GaAs (F-43m), Cr on Ga's site, in the growth that favours it most; ML-r²SCAN with HSE06 band edges (remark: further charges may be stable); defect formation enthalpy with the Fermi energy at midgap: 1.3 eV
rhombohedral ZnGa$_{9}$As$_{9}$S (R3m), As$_{Zn}$ center, in the growth limit that most favours this defect; ML-r²SCAN+rVV10 with HSE06 band edges (remark: further charges may be stable); defect formation enthalpy with the Fermi energy at midgap: 1.8 eV
rhombohedral YZnAsO (R$\bar{3}$m), O$_{As}$ center, in the growth limit that most favours this defect; ML-r²SCAN with HSE06 band edges (remark: further charges may be stable); defect formation enthalpy with the Fermi energy at midgap: 1.4 eV
MgGeAs2 (I-42d), Th on Ge's site; an ML model of the study of a defect (r²SCAN, against HSE06's band edges, with one trapped carrier's self-interaction removed) (remark: further charges may be stable); defect formation energy E$_{f}$ (E$_{F}$ at midgap, most favorable chemical potentials): 2.3 eV
tetragonal C$_{3}$ZrO$_{8}$ (I$\bar{4}$2m), Mg$_{Zr}$ center, in the growth limit that most favours this defect; ML-r²SCAN with HSE06 band edges (remark: further charges may be stable); defect formation enthalpy with the Fermi energy at midgap: 0.8 eV
orthorhombic SiO$_{2}$ (C222$_{1}$), N$_{O}$ center, in the growth limit that most favours this defect; ML-r²SCAN with HSE06 band edges (remark: further charges may be stable); defect formation enthalpy with the Fermi energy at midgap: 2.6 eV
rhombohedral Ba$_{6}$Sc$_{2}$W$_{3}$O$_{18}$ (R$\bar{3}$m), N$_{O}$ center, in the growth limit that most favours this defect; ML-r²SCAN with HSE06 band edges (remark: further charges may be stable); defect formation enthalpy with the Fermi energy at midgap: 1.8 eV
tetragonal Mg$_{2}$HgZnSe$_{4}$ (I$\bar{4}$2m), V$_{Mg}$ center, in the growth limit that most favours this defect; ML-r²SCAN+rVV10 with HSE06 band edges (remark: further charges may be stable); defect formation enthalpy with the Fermi energy at midgap: 1.7 eV
tetragonal Rb$_{3}$Ca$_{2}$F$_{7}$ (I4/mmm), Nd$_{Ca}$ center, in the growth limit that most favours this defect; ML-r²SCAN+rVV10 with HSE06 band edges (remark: further charges may be stable); defect formation enthalpy with the Fermi energy at midgap: -2.2 eV
tetragonal Mg$_{2}$CdZn$_{2}$Te$_{5}$ (I$\bar{4}$m2), I$_{Te}$ center, in the growth limit that most favours this defect; ML-r²SCAN+rVV10 with HSE06 band edges (remark: further charges may be stable); defect formation enthalpy with the Fermi energy at midgap: 0.4 eV
Tb(HCO2)3 (R3m), Tb vacancy, in the growth that favours it most; ML-r²SCAN with HSE06 band edges (remark: further charges may be stable); defect formation enthalpy with the Fermi energy at midgap: 3.0 eV
LaBiCu2O2Se2 (P4mm), P on Se's site, in the growth that favours it most; ML-r²SCAN with HSE06 band edges (remark: further charges may be stable); defect formation enthalpy with the Fermi energy at midgap: 1.7 eV
Ti3S3N2 (C2/m), Cr on Ti's site; an ML model of the study of a defect (r²SCAN, against HSE06's band edges) (remark: further charges may be stable); defect formation energy E$_{f}$ (E$_{F}$ at midgap, most favorable chemical potentials): 0.6 eV
rhombohedral Ca$_{2}$C$_{2}$Te (R$\bar{3}$m), Si$_{C}$ center, in the growth limit that most favours this defect; ML-r²SCAN with HSE06 band edges (remark: further charges may be stable); defect formation enthalpy with the Fermi energy at midgap: 2.0 eV
orthorhombic Ba$_{4}$In$_{6}$O$_{13}$ (Iba2), Mg$_{i}$ center; an ML model of the study of a defect (r²SCAN, against HSE06's band edges) (remark: further charges may be stable); defect formation energy E$_{f}$ (E$_{F}$ at midgap, most favorable chemical potentials): 0.4 eV
trigonal SrGeTeO$_{6}$ (P312), Pd$_{Sr}$ center, in the growth limit that most favours this defect; ML-r²SCAN with HSE06 band edges (remark: further charges may be stable); defect formation enthalpy with the Fermi energy at midgap: 2.3 eV
tetragonal GaInN$_{2}$ (I$\bar{4}$2d), C$_{N}$ center, in the growth limit that most favours this defect; ML-r²SCAN with HSE06 band edges (remark: further charges may be stable); defect formation enthalpy with the Fermi energy at midgap: 3.1 eV
tetragonal CuZn$_{2}$AlTe$_{4}$ (I$\bar{4}$2m), Si$_{Al}$ center; an ML model of the study of a defect (r²SCAN, against HSE06's band edges) (remark: further charges may be stable); defect formation energy E$_{f}$ (E$_{F}$ at midgap, most favorable chemical potentials): 1.0 eV
tetragonal MgAl$_{2}$SnAs$_{4}$ (I$\bar{4}$2m), Tl$_{Mg}$ center; an ML model of the study of a defect (r²SCAN+rVV10, against HSE06's band edges) (remark: further charges may be stable); defect formation energy E$_{f}$ (E$_{F}$ at midgap, most favorable chemical potentials): 0.4 eV
trigonal LaMg$_{3}$InAs$_{4}$ (P3m1), La$_{In}$ center, in the growth limit that most favours this defect; ML-r²SCAN with HSE06 band edges (remark: further charges may be stable); defect formation enthalpy with the Fermi energy at midgap: 1.0 eV
monoclinic Ca$_{4}$LaO(BO$_{3}$)$_{3}$ (Cm), N$_{O}$ center, in the growth limit that most favours this defect; ML-r²SCAN with HSE06 band edges (remark: further charges may be stable); defect formation enthalpy with the Fermi energy at midgap: 1.7 eV
K3Tl2In4I9 (P21/c), In vacancy; an ML model of the study of a defect (r²SCAN+rVV10, against HSE06's band edges, with one trapped carrier's self-interaction removed) (remark: further charges may be stable); defect formation energy E$_{f}$ (E$_{F}$ at midgap, most favorable chemical potentials): -0.2 eV
Cu2BeSiTe4 (Pc), interstitial H; an ML model of the study of a defect (r²SCAN+rVV10, against HSE06's band edges) (remark: further charges may be stable); defect formation energy E$_{f}$ (E$_{F}$ at midgap, most favorable chemical potentials): 1.4 eV
Sr6Y2Al4O15 (C2), Mg on Al's site, in the growth that favours it most; ML-r²SCAN with HSE06 band edges (remark: further charges may be stable); defect formation enthalpy with the Fermi energy at midgap: 0.2 eV